Machine-learning estimates, not calculations

Calculations on an interstitial H atom adjacent to a Sb substitutional on Mg in MgO (magnesia) (space group Fm-3m) with estimated hybrid DFT (HSE06) (remark: shallow levels aren't counted) yield an acceptor ionization energy (0/−) of 5.94 eV.
Calculations on an interstitial Ni atom adjacent to a Ga substitutional on O in rutile titania (space group P42/mnm) with ML-hybrid DFT (HSE06) (remark: shallow levels aren't counted) yield a charge-state transition level (5+/4+) referenced to the VBM of 1.75 eV.
Calculations on a Sn substitutional on Hf adjacent to a Fe substitutional on Hf in baddeleyite-type hafnia with ML-predicted hybrid DFT (HSE06) (remark: shallow levels aren't counted) yield a charge-state transition level (−/2−) referenced to the VBM of 3.36 eV.
With estimated hybrid DFT (HSE06), we obtain for an O-site vacancy adjacent to a C substitutional on O in θ-aluminum oxide (remark: shallow levels aren't counted) a charge-state transition level (5+/4+) referenced to the VBM of 0.73 eV.
Calculations on an interstitial Li atom adjacent to a C substitutional on Si in α-quartz silicon dioxide (space group P3221) with estimated hybrid DFT (HSE06) (remark: shallow levels aren't counted) yield an acceptor ionization energy (0/−) of 5.82 eV.
With surrogate hybrid DFT (HSE06), we obtain for Be on Zr's site next to W on Hf's site in HfZrO4 (space group Pc) (an ordered alloy) (remark: shallow levels aren't counted) a charge-state transition level (4−/5−) referenced to the VBM of 5.26 eV.
With ML-estimated hybrid DFT (HSE06), we obtain for a Ti substitutional on Si adjacent to a Pt substitutional on Si in 4H-silicon carbide (space group P63mc) (remark: shallow levels aren't counted) a charge-state transition level (+/0) referenced to the VBM of 0.32 eV.
With ML-estimated hybrid DFT (HSE06), we obtain for an interstitial Fe atom adjacent to a W substitutional on Zr in monoclinic zirconium dioxide (remark: shallow levels aren't counted) a charge-state transition level (5+/4+) referenced to the VBM of 1.1 eV.
With ML-hybrid DFT (HSE06), we obtain for an interstitial vanadium atom adjacent to an interstitial Fe atom in silicon-I (remark: shallow levels aren't counted) a charge-state transition level (2+/+) referenced to the VBM of 0.31 eV.
With estimated hybrid DFT (HSE06), we obtain for B on Si's site next to Zr on Si's site in β-Si3N4 (space group P63/m) (remark: shallow levels aren't counted) a charge-state transition level (−/2−) referenced to the VBM of 4.94 eV.
Calculations on an interstitial Mn atom adjacent to a F substitutional on N in Si2N2O (disilicon dinitride oxide) (space group Cmc21) with estimated hybrid DFT (HSE06) (remark: shallow levels aren't counted) yield a charge-state transition level (+/0) referenced to the VBM of 3.77 eV.
With estimated hybrid DFT (HSE06), we obtain for an interstitial O atom adjacent to a Zr substitutional on Al in wurtzite aluminum nitride (space group P63mc) (remark: shallow levels aren't counted) a charge-state transition level (+/−) referenced to the VBM of 2.4 eV.
With ML-estimated hybrid DFT (HSE06), we obtain for an interstitial Na atom adjacent to an interstitial H atom in hexagonal gallium(III) nitride (remark: shallow levels aren't counted) a charge-state transition level (2+/0) referenced to the VBM of 2.26 eV.
With surrogate hybrid DFT (HSE06), we obtain for a Sr substitutional on La adjacent to a C substitutional on O in hexagonal lanthana (remark: shallow levels aren't counted) a charge-state transition level (+/0) referenced to the VBM of 3.21 eV.
With ML-predicted hybrid DFT (HSE06), we obtain for an interstitial N atom adjacent to a Zr substitutional on In in bixbyite indium(III) oxide (remark: shallow levels aren't counted) a charge-state transition level (2+/+) referenced to the VBM of 1.52 eV.
With ML-estimated hybrid DFT (HSE06), we obtain for an interstitial C atom adjacent to a Li substitutional on W in 2H-tungsten disulphide (remark: shallow levels aren't counted) a charge-state transition level (+/0) referenced to the VBM of 0.32 eV.